Surrogate-model predictions

Task: estimate the surrogate HSE06 result for Cr hopping between interstitial positions in carborundum in P6₃mc, hexagonal (4H, doubly positive).
Answer: migration barrier 3.17 eV

Q: What does surrogate HSE06 give for Co hopping between interstitial positions in carbon in Fd-3m, cubic (diamond-cubic, triply positive)?
A: The migration barrier is 1.86 eV.